# Values estimated by a neural network for materials that may not exist (not first-principles results)

* SrFe3O(PO4)3 (#11): ML-r2SCAN+U and HSE06 ε(0) 10.4
* B15AsSe16 (#38): ML-GW (G₀W₀@HSE06) predicted VBM–CBM gap 2.40 eV
* NiPtP4 (C2): ML-r²SCAN r2SCAN electronic dielectric constant 24.3
* Na2LiAg3Mo2Cl12 (#2): ML-r2SCAN+U+rVV10 effective mass of a hole (m*_h) 3.9 m_e
* 1L SnS2/Ag(100) interface: ML-r2SCAN+rVV10 with HSE06 band edges (remark: this method failed a lab check) electron injection barrier 0.15 eV
* MgTa2O6 (C2/c), (001) surface, from the bulk band edges: ML-r²SCAN ionization potential 7.87 eV
* Ti2W3Ni (001) (#123): ML-r²SCAN vacuum work function 4.25 eV
* Sr2SbO2Se2 (#12): ML-r²SCAN shear modulus G 27.4 GPa
* MgIn2(BS3)2 (P-1): ML-r²SCAN (remark: without LO-TO splitting) maximum zone-center phonon frequency (no LO-TO splitting) 919 cm-1
* NbO on top of c-BN(001): ML-r²SCAN interfacial energy γ 0.21 J/m^2
* InxGa1−xAs (x = 0.8125)/InxGa1−xAs (x = 0.375), (001) orientation, at the in-plane lattice constant of GaAs: ML-HSE06 with spin–orbit coupling (remark: this method failed a lab check) valence band offset (In0.8125Ga0.1875As relative to In0.375Ga0.625As) 0.13 eV
* β-Al0.25In0.25Ga1.5O3/β-Al1.25Ga0.75O3 on β-Al0.5Ga1.5O3(010): an ML model of a dielectric-dependent hybrid with spin–orbit coupling (remark: this method failed a lab check) conduction band offset (β-Al1.25Ga0.75O3 relative to β-Al0.25In0.25Ga1.5O3) 1.37 eV
* 1L PbI2/Pt(111) interface: ML-r2SCAN+rVV10 with HSE06 band edges (remark: this method failed a lab check) electron injection barrier 0.59 eV
* Sr3Lu2O6 (311) (#12): ML-r²SCAN specific surface energy 0.77 J/m^2
* MgScBO4 (Pnma): ML-r²SCAN effective mass of a hole (m*_h) 2.84 m_e
* CeCo2Ru2Zn (110) (#65): ML-r²SCAN adsorption energy E_ads of O at the r2SCAN level -1.82 eV
* P63/mmc Ru(10-10) on P43212 Cu2S(100): ML-r2SCAN+rVV10 with HSE06 band edges (remark: this method failed a lab check) electron injection barrier 0.67 eV
* 1L SnO/NbN(100) interface: ML-r2SCAN+rVV10 with HSE06 band edges (remark: this method failed a lab check) electron injection barrier 1.36 eV
* Sr3Pd2Ni9 (Immm), neutral Ni vacancy, Ni-rich: ML-r²SCAN energy of formation 0.37 eV
* Ta5WIr4 (#123): ML-r²SCAN incompressibility 286 GPa
* CuSc2TiO6 (#146): ML-r2SCAN+U incompressibility 177 GPa
* BiGaS3 (#14): ML-HSE06 electronic contribution to the dielectric constant 7.31
* amorphous La59Al41 oxynitride with 24% N: ML-r²SCAN (remark: a learned potential made the glass) predicted bandgap with tail states 2.79 eV
* Mg3TiCo4Pd24 (P3m1): ML-r²SCAN incompressibility 169 GPa
* Mo(110)/YVO4(110) (zircon type) interface: ML-r2SCAN+rVV10 with HSE06 band edges electron injection barrier 0.36 eV
* HfRu7 (P-6m2), Ru and Hf on each other's sites, charge: 0: ML-r²SCAN formation energy of a close antisite pair -0.29 eV
* amorphous Fe37Co43P20: ML-r²SCAN (remark: a learned potential made the glass) energy of formation ΔE_f -0.13 eV/atom
* LuMg(100) grown on SrTiO3(100): ML-r2SCAN+rVV10 (remark: this method failed a lab check) work of separation W_sep 3.46 J/m^2
* β-(AlxGa1−x)2O3 (x = 0.375)/β-Al0.5In0.25Ga1.25O3, (−201) orientation, at the in-plane lattice constant of β-Ga2O3: an ML model of a dielectric-dependent hybrid with spin–orbit coupling (remark: this method failed a lab check) conduction band offset (β-Al0.5In0.25Ga1.25O3 relative to β-Al0.75Ga1.25O3) -0.30 eV
* H2VNbO6 (R3), H on V's site, in the growth that favours it most: ML-r2SCAN with HSE06 band edges (remark: further charges may be stable) defect formation energy at mid-gap 2.93 eV
* Ba2Bi2O5 (#14), calculated at 300 K: ML-r²SCAN lattice thermal conductivity without isotope scattering 1.15 W m-1 K-1
* CaAu4Zn (#63): ML-r2SCAN, quasi-harmonic to first order α_V/3 at 300 K (r2SCAN) 18.5 10⁻⁶/K